Machine-learning estimates, not calculations

{"compound": "PbI₂(0001)/Rb₂PbCl₆(111) interface", "method": "estimated r2SCAN+rVV10", "work of separation [J/m²]": 0.16}
{"compound": "CaTi₂O₄(010)/Er(0001) interface", "method": "estimated r2SCAN+rVV10", "work of separation [J/m²]": 3.11}
{"compound": "P4/mbm Ta3B2(100) on I-42d CdSnAs2(101)", "method": "estimated r2SCAN+rVV10", "remark": "this method failed a lab check: work of separation", "work of separation [J/m²]": 2.59}
{"compound": "P-3m1 NiTe2(0001) on P63/mcm Sc5Si3(0001)", "method": "estimated r2SCAN+rVV10", "work of separation [J/m²]": 2.26}
{"compound": "NiGe(101)/KYS₂(0001) interface", "method": "estimated r2SCAN+rVV10", "remark": "this method failed a lab check: work of separation", "work of separation [J/m²]": 0.46}
{"compound": "Ti₂GaN(0001)/Fe₂B(001) interface", "method": "estimated r2SCAN+rVV10", "work of separation [J/m²]": 5.47}
{"compound": "Nb₅Se₄(110)/AgScO₂(01-12) interface", "method": "estimated r2SCAN+rVV10", "remark": "this method failed a lab check: work of separation", "work of separation [J/m²]": 0.78}
{"compound": "TbHg(100)/Na₃PaF₈(110) interface", "method": "estimated r2SCAN+rVV10", "remark": "this method failed a lab check: work of separation", "work of separation [J/m²]": 1.46}
{"compound": "P3121 GaPO4(10-10) on Pnnm FeP2(010)", "method": "estimated r2SCAN+rVV10", "work of separation [J/m²]": 0.75}
{"compound": "RuB₂(100)/GaF₃(0001) interface", "method": "estimated r2SCAN+rVV10", "remark": "this method failed a lab check: work of separation", "work of separation [J/m²]": 1.79}
{"compound": "MgTiO₃(01-12)/cubic HfO₂(111) interface", "method": "estimated r2SCAN+rVV10", "work of separation [J/m²]": 1.33}
{"compound": "TiTc(110)/Ti₅Te₄(110) interface", "method": "estimated r2SCAN+rVV10", "work of separation [J/m²]": 2.14}